# Neural-network predictions for possibly hypothetical materials

ML-BEEF-vdW, on RPBE's structures predicts that the (100) surface of Pt7InGe2 in I4/mmm has a BEEF-vdW-computed energy of adsorption for CO of -1.58 eV. ML-RPBE predicts that a (10-10) slab of LaCo4Cu in P-6m2 has a S adsorption energy (RPBE) of -2.87 eV. ML-RPBE gives the (105) surface of Ni2Rh3 in I4/mmm a ΔE_OH* (RPBE) of 0.22 eV. ML-RPBE predicts that a (211) slab of Co3RuAl4 in Im-3m has a ΔE_OH* (RPBE) of -0.70 eV. ML-r2SCAN predicts that a (101) slab of Cu2Al in Pnma has an E_ads(H) from r2SCAN of -0.22 eV. ML-RPBE predicts that the (100) surface of HfZr5Al2 in Pbam has a H adsorption energy (RPBE) of -1.03 eV. ML-RPBE predicts that a (01-11) slab of Tb2Nb4SnB7 in P321 has an O adsorption energy (RPBE) of -2.16 eV. ML-RPBE gives the (010) surface of Ni2GeP in Pbca a S adsorption energy (RPBE) of -0.48 eV. ML-RPBE predicts that the (100) surface of MgPd4Pt in Cmmm has an O adsorption energy (RPBE) of 1.05 eV. an ML model of the study of adsorption in HSE06 (starting from r2SCAN's structures) predicts that a (11-20) slab of ScAlO3 (scandium orthoaluminate) in P6_3/mmc has a HSE06 adsorption energy of H of 0.81 eV. an ML model of the study of adsorption in HSE06 (starting from r2SCAN's structures) predicts that a (100) slab of Zr27C26 in Fm-3m has an adsorption energy E_ads of CO calculated with the HSE06 hybrid functional of -2.41 eV. an ML model of the study of adsorption in HSE06+D4 (starting from r2SCAN's structures) gives a (010) slab of ZrSc5Ge8 in Cmcm a ΔE_ads(CO) at the HSE06-D4 level of -1.24 eV.